## BeₓCa₁₋ₓO (x = 0.9)/GaN interface
ML-r2SCAN with hybrid band edges results
remark: a learned potential made the glass; this method failed a lab check
ΔEc (Be₀.₉Ca₀.₁O₁ relative to GaN): 2.75 eV

## SrₓPb₁₋ₓTiO₃ (x = 0.5)/YGaₓLu₁₋ₓO₃ (x = 0.75) heterostructure, strained to Na₀.₅Ag₀.₅NbO₃ (001)
an ML model of a dielectric-dependent hybrid+SOC results
remark: this method failed a lab check
conduction band offset Ec(YGa₀.₇₅Lu₀.₂₅O₃) − Ec(Sr₀.₅Pb₀.₅TiO₃): 2.60 eV

## film of NbZr on SiO₂
ML-r2SCAN results
remark: a learned potential made the glass; this method failed a lab check
effective work function: 3.74 eV

## Co-1212 (Sr₂YCu₂CoO₇)
ML-r2SCAN+U and HSE06 results
static dielectric constant ε0: 14.3

## Ce₂Rh₂Zn [P-1, no. 2]
ML-r2SCAN results
ΔEf: -0.70 eV/atom

## Y2Au on β-Ga2O3(001)
ML-r2SCAN with HSE06 band edges results
remark: this method failed a lab check
φBn: -0.08 eV

## Fe(100)/ML WSe₂ junction
ML-r2SCAN+rVV10 with HSE06 band edges results
remark: this method failed a lab check
φBn: 0.50 eV

## Ti₇IrO₁₆ [P-1, no. 2], Tiᵢ
ML-r2SCAN with HSE06 band edges results
remark: further charges may be stable
(+/0) donor level above the valence band: 1.87 eV

## CaAl4As2O12 [I4/m]
ML-r2SCAN results
static dielectric constant ε0: 11.1

## film of largely disordered Sr₃Ir on HfO₂
ML-r2SCAN results
remark: a learned potential made the glass; this method failed a lab check
effective work function: 3.27 eV

## V(110) on NiSi(210) (MnP structure)
ML-r2SCAN+rVV10 results
remark: this method failed a lab check
work of separation: 4.28 J m-2

## Rb₄GeSiS₆ [Cm, no. 8], temperature: 300
ML-r2SCAN+rVV10 results
lattice contribution to the thermal conductivity at 300 K (directional average, single isotope per element, r2SCAN + BTE): 0.43 W/m·K

## amorphous 45.7Al₂O₃·26.7Ta₂O₅·27.6SiO₂
an ML model of a learned potential results
specific mass: 4.44 g/cc

## Li₂PuI₄Cl₂ [C2/m, no. 12]
ML-r2SCAN+U results
ΔEf: -1.51 eV/atom

## Al₂Si₂O₇/ML WSe₂ interface
ML-r2SCAN with hybrid band edges results
remark: a learned potential made the glass; this method failed a lab check
ΔEc (Al₂Si₂O₇ relative to WSe₂): 1.73 eV

## Ca₇GeRh₆ [R-3m, no. 166]
ML-r2SCAN results
K0: 67 GPa